orthorhombic Sr3CaPa2O9 [Pmn21, No. 31] by ML-HSE -> predicted smallest direct gap including spin–orbit coupling (SOC) 4.99 eV
orthorhombic SrTe2WO10 [P212121, No. 19] by ML-r²SCAN -> predicted smallest direct gap including spin–orbit coupling (SOC) 3.01 eV
rhombohedral NaYTeS [R3m, No. 160] by ML-r2SCAN+rVV10 -> predicted smallest direct gap including spin–orbit coupling (SOC) 2.29 eV
tetragonal SrClF [P4/nmm, No. 129] by ML-HSE -> predicted smallest direct gap including spin–orbit coupling (SOC) 7.28 eV